Values estimated by a neural network for possibly hypothetical materials.

CuInGeSe4 [I-4, tetragonal] was studied in ML-r2SCAN and r2SCAN+rVV10, where its total (electronic + ionic) dielectric constant equals 11.2.
SnTe5 [C2, monoclinic] was studied in ML-r2SCAN+rVV10, where its rigidity modulus equals 13.5 GPa.
La2Zn3Ga4Si [P-4m2, tetragonal] was studied in ML-r2SCAN meta-GGA, where its estimated energy gap equals 0.00 eV.
Ge_P in RhP2 [P21/c, monoclinic] was studied in ML-HSE06 hybrid DFT (remark: further charges may be stable), where its (-1/0) thermodynamic transition level above the valence band edge equals 0.00 eV.